Neural-network predictions for known or invented materials (not simulated directly).

Calculations on Ni2Si on 6H-SiC(0001) with ML-r²SCAN yield a specific interfacial energy of 1.9 J/m2.

Calculations on the interface of Ga0.625In0.375As with AlAs, (001) orientation, at the in-plane lattice constant of InAs with ML-HSE06 + SOC (remark: this method failed a lab check) yield a conduction band offset (second layer relative to the first layer) of 0.7 eV.

With ML-r2SCAN+rVV10 with HSE06 band edges, we obtain for P42/mbc PdSe(110) on C2/c SrAl4O7(100) a valence band offset (film relative to the substrate) of 1.3 eV.

With ML-r²SCAN, we obtain for CoGe3Pd2Pt4Rh2 (F-43m) a plasma frequency ω_p of 3.8 eV.

With ML-RPBE, we obtain for the (100) surface of YNi5Ge3 (Pnma) a DFT-RPBE OOH adsorption energy of 2.3 eV.

With an ML model of a dielectric-dependent hybrid + SOC, we obtain for Ba0.5Sr0.5TiO3/AgTaO3 on SrTiO3(001) (remark: this method failed a lab check) a valence band offset (first layer relative to the second layer) of -0.2 eV.

Calculations on PdPt31Se32 (001) (P-1) with ML-r²SCAN yield an ionisation energy of 5.5 eV.

With an ML model of a dielectric-dependent hybrid + SOC, we obtain for the interface of BiSc0.5Al0.5O3 with Ba0.5Ca0.5Hf0.25Ti0.75O3, (001) orientation, at the in-plane lattice constant of LaAl0.5Y0.5O3 (remark: this method failed a lab check) a valence band offset (first layer relative to the second layer) of 0.8 eV.

Calculations on NbSn2PO8 (011) (C2/m) (from the bulk band edges) with ML-r²SCAN yield an ionisation energy of 6.6 eV.

With ML-r2SCAN with HSE06 band edges, we obtain for TiNi on InGaP2(001) (remark: this method failed a lab check) a Schottky barrier height for electrons of 0.7 eV.

With ML-r2SCAN+rVV10, we obtain for Fm-3m TiN(100) on P4/nmm PbClF(001) (remark: this method failed a lab check) a work of interfacial separation of 0.5 J/m2.

With ML-r²SCAN, we obtain for ReCO4N3H6 (P-1) an electronic contribution to the dielectric constant from r2SCAN of 2.7.

With ML-r²SCAN, we obtain for Ge in dilute solid solution in omega-titanium a heat of solution ΔH_sol from the pure element of -1.3 eV.

With ML-r²SCAN, we obtain for VCO4 (Pmma) a rigidity modulus of 56 GPa.

With ML-r2SCAN+rVV10 with HSE06 band edges, we obtain for Al3Sc(111) on top of Nb2O5(111) a Schottky barrier height for electrons of 0.3 eV.

With ML-r2SCAN+rVV10 with HSE06 band edges, we obtain for monolayer PdS2 contacted by Co(10-10) (remark: this method failed a lab check) a Schottky barrier height for electrons of 0.9 eV.

With ML-r²SCAN, we obtain for Ba2Ag3Sn16Au2 (P-1) a rigidity modulus of 17 GPa.

With ML-r²SCAN, we obtain for Mg6Mn22Zn5Pd43 (10-1) (Pm) a work function Φ of 4.3 eV.

With ML-r²SCAN, we obtain for melt-quenched amorphous ZnO-SnO2-HfO2 (molar ratio 72:21:7) (remark: a learned potential made the glass) a DC dielectric constant of 15.

Calculations on the neutral C vacancy (V(C)) in Lu3MnC4 (Immm) (μ_C at the C-rich limit) with ML-r²SCAN yield a formation energy of 1.3 eV.

With ML-r²SCAN, we obtain for melt-quenched amorphous Al2O3-P2O5 (molar ratio 72:28) (remark: a learned potential made the glass) a DC dielectric constant of 6.4.

With ML-r2SCAN+rVV10 with HSE06 band edges, we obtain for S vacancy in SnS2 (P21/c) (in the growth that favours it most) (remark: further charges may be stable) a formation energy for E_F in the middle of the band gap of 0.7 eV.

Calculations on Co3Sb6MoP4 (R-3m) with ML-r²SCAN yield an electron-phonon resistivity at 300 K of 72 μΩ·cm.

With ML-r2SCAN+rVV10, we obtain for Ir2PdTe3 (P21/m) a plasma frequency ω_p of 2.8 eV.

With ML-HSE06 on a learned potential's paths, we obtain for Co hopping between interstitial positions in CoSb2Se4 (C2/m) (ion charge: 2, path: the easiest) a migration energy of 0.8 eV.

With ML-HSE06, we obtain for F on the O site (F(O)) in zinc rhodium oxide spinel (remark: further charges may be stable) a transition level ε(0/+) measured from the VBM of 2.1 eV.

Calculations on melt-quenched amorphous Se79Ta21 with ML-r2SCAN with HSE06's shift (remark: a learned potential made the glass; this method failed a lab check) yield an estimated band gap energy by the Tauc method of 1.6 eV.

With ML-r2SCAN+rVV10, we obtain for CsZn12Ir4 (100) (Im-3) a specific surface energy of 1.0 J/m2.

With ML-r2SCAN+U, we obtain for GaTa15O32 (Cm) an estimated E_gap of 0.5 eV.

With ML-r2SCAN+rVV10, we obtain for Fm-3m Rb2O(111) on Pnma BaCO3(001) (remark: this method failed a lab check) a work of interfacial separation of 0.7 J/m2.

With ML-r²SCAN, we obtain for ErOsZn2 (Imm2) a rigidity modulus of 46 GPa.

With ML-r2SCAN+rVV10, we obtain for monolayer BiOCl contacted by Rh(110) an unrelaxed work of separation W_sep of 0.9 J/m2.